formula, space group, system, theory, energy cost of swapping two nearby atoms [eV]
Mg2Be17, R-3m, "Be and Mg on each other's sites, charge: 0", ML-r²SCAN, 2.42
EuPd3S4, "Pm-3n, #223", "paired S-on-Pd and Pd-on-S antisites, charge: 0", ML-r2SCAN+rVV10, 2.75
Ca2Ni2Ge, "C2/c, #15", "paired Ni-on-Ca and Ca-on-Ni antisites, charge: 0", ML-r²SCAN, 2.74
Zr8Te3WO8, "Pmma, #51", "paired Te-on-Zr and Zr-on-Te antisites, charge: 0", ML-r²SCAN, 6.35